formula & space group & case & method & remark & result \\
\hline
amorphous Ge$_{39}$Sb$_{21}$Te$_{40}$ & - & - & ML-r²SCAN+D3 & a learned potential made the glass & estimated E$_{g}$ excluding tail states 0.95 eV \\
Sr3Fe3TaSi2O14 & P-1 & neutral Sr vacancy, Sr-rich & ML-DFT (r2SCAN) & - & defect formation enthalpy ΔH$_{f}$ 9.98 eV \\
cadmium tantalum oxide (Cd$_{4}$Ta$_{2}$O$_{9}$) & P2$_{1}$/c & (1 0 $\bar{2}$) slab & ML-DFT (r2SCAN) & - & surface energy γ 1.06 J m⁻² \\
silver indium oxide (AgInO$_{2}$) & R$\bar{3}$m & Ni$_{In}$ & ML-hybrid DFT (HSE06) & further charges may be stable & ε(0/-) − E$_{v}$ 0.66 eV \\
In0.4375Ga0.5625As/InP on InAs(001) & - & - & ML-HSE06 with spin–orbit coupling & this method failed a lab check & conduction band offset ΔE$_{c}$ (positive if lower in the first layer) 0.38 eV \\
amorphous (In$_{2}$O$_{3}$)$_{0.6}$(ZnO)$_{0.224}$(GeO$_{2}$)$_{0.176}$ & - & - & ML-r²SCAN+rVV10 & a learned potential made the glass & energy of formation ΔE$_{f}$ -1.75 eV atom⁻¹ \\
Zn$_{0.1875}$Cd$_{0.0625}$Mg$_{0.75}$Te/InSb heterojunction, pseudomorphic on InSb(001) & - & - & ML-HSE06 with spin–orbit coupling & this method failed a lab check & valence band offset ΔE$_{v}$ (positive if lower in the second layer) -1.16 eV \\
Zr-Pd-Cu-Sn compound Zr$_{26}$Pd$_{21}$Cu$_{5}$Sn$_{26}$ & R3 & - & ML-DFT (r2SCAN) & - & ħω_p 1.43 eV \\
Ba3CaY4O10 & Cm & (011) surface, from the bulk band edges & ML-hybrid DFT (HSE06) & - & ionization energy 5.08 eV \\
silver aluminum oxide (Ag$_{5}$Al$_{6}$O$_{12}$) & P$\bar{6}$2m & - & ML-DFT (r2SCAN) & - & ħω_p 1.37 eV \\
Al4ZnGa6AgSn6 & P-62m & - & ML-DFT (r2SCAN) & - & formation energy per atom 0.15 eV atom⁻¹ \\
gold strontium nitride (AuSrN) & P4/nmm & - & ML-hybrid DFT (HSE06) & - & estimated band-gap energy 0.15 eV \\
strontium gold oxide (SrAu$_{2}$O$_{4}$) & I4$_{1}$/a & C$_{O}$ & ML-DD-RSH-CAM & further charges may be stable & ε(+/0) − E$_{v}$ 1.55 eV \\
BiGaO3/PbTiO3 on PbSn0.5Ti0.5O3(001) & - & - & an ML model of a dielectric-dependent hybrid with spin–orbit coupling & this method failed a lab check & valence band offset ΔE$_{v}$ (positive if lower in the second layer) -0.25 eV \\
potassium technetium oxide (KTcO$_{4}$) & P2$_{1}$/c & K$_{Tc}$, in the growth that favours it most & ML-r²SCAN with HSE06 band edges & further charges may be stable & defect formation energy at mid-gap 4.76 eV \\
C$_{8}$H$_{24}$N$_{7}$Ta & P2/m & - & ML-DFT (r2SCAN) & - & m$_{h}$ 10.1 m_0 \\
lithium manganese oxide (Li$_{6}$MnO$_{4}$) & Pnma & - & ML-r²SCAN+U & - & rigidity modulus 56 GPa \\
Mn(O$_{2}$)F$_{4}$ & P$\bar{1}$ & - & ML-hybrid DFT (HSE06) & - & ε$_{inf}$ 2.89 \\
lead cobalt chloride (Pb$_{2}$CoCl$_{4}$) & I$\bar{4}$2m & - & ML-r²SCAN+U+rVV10 & - & average electron effective mass 4.7 m_0 \\
InGaZnO$_{4}$(11$\bar{2}$0) with a HfRu(100) overlayer & - & - & ML-r²SCAN+rVV10 with HSE06 band edges & this method failed a lab check & n-type Schottky barrier -0.18 eV \\
Nb(110) covered by Hf(0001) & - & - & ML-r²SCAN+rVV10 & this method failed a lab check & interface separation energy 4.29 J m⁻² \\
Li$_{2}$C$_{2}$FeF$_{8}$ & Pbam & - & ML-DFT (r2SCAN) & - & average electron effective mass 25.9 m_0 \\
a-Zr$_{0.9}$La$_{0.1}$O$_{1.19}$N$_{0.51}$/Ge gate stack & - & - & ML-r²SCAN with hybrid band edges & a learned potential made the glass; this method failed a lab check & conduction-band offset ΔE$_{c}$ (barrier for electrons) 1.55 eV \\
amorphous Co61Al32P7 oxide & - & - & ML-r²SCAN with HSE06's shift & a learned potential made the glass; this method failed a lab check & estimated Tauc optical gap 4.05 eV \\